## ordered Mg0.5Hg0.5Be3GeP4 (#5)
ML-r2SCAN+rVV10 results
formation energy: -0.33 eV/atom

## Cs3OF5 (P21)
ML-r2SCAN+U results
formation energy: -2.13 eV/atom

## ScW2N5 (scandium tungsten nitride) (#14)
ML-r2SCAN results
formation energy: -0.82 eV/atom

## Be2GeON2 (#36)
ML-r2SCAN results
formation energy: -1.43 eV/atom

## ZnBe2As2 (zinc beryllium arsenide) (#164)
ML-r2SCAN+rVV10 results
formation energy: -0.11 eV/atom

## Mg3TiVN5 (magnesium titanium vanadium nitride) (#4)
ML-r2SCANh results
formation energy: -1.29 eV/atom

## ordered Ta1.5Nb0.5Mn (#1)
ML-r2SCAN results
formation energy: 0.00 eV/atom

## Nb-V-Fe-W compound Nb2V6FeW9 (#12)
ML-r2SCAN results
formation energy: -0.03 eV/atom